Crystal	Functional	Remark	Conduction band offset (CBO, the insulator relative to the semiconductor) [eV]
4H-SiC channel with an amorphous Ta0.6Y0.4O2.1 dielectric	ML-r²SCAN with hybrid band edges	a learned potential made the glass; this method failed a lab check	0.28
SiGe channel with an amorphous Al0.6Zr0.4O1.7 dielectric	ML-r²SCAN with hybrid band edges	a learned potential made the glass; this method failed a lab check	1.94
Si channel with an amorphous Zr0.8Ca0.2O1.54N0.17 dielectric	ML-r²SCAN with hybrid band edges	a learned potential made the glass; this method failed a lab check	1.18
Ge channel with an amorphous ScTaO4 dielectric	ML-r²SCAN with hybrid band edges	a learned potential made the glass; this method failed a lab check	2.15
amorphous Zr0.8Sm0.2O1.9 on GaN	ML-r²SCAN with hybrid band edges	a learned potential made the glass; this method failed a lab check; 4f levels left out	1.37
4H-SiC channel with an amorphous P0.6Mg0.4O1.9 dielectric	ML-r²SCAN with hybrid band edges	a learned potential made the glass; this method failed a lab check	3.59
amorphous Al2O3 on Ga2AsSb	ML-r²SCAN with hybrid band edges	a learned potential made the glass; this method failed a lab check	2.62
GaN channel with an amorphous La0.7B0.3O1.5 dielectric	ML-r²SCAN with hybrid band edges	a learned potential made the glass; this method failed a lab check	2.17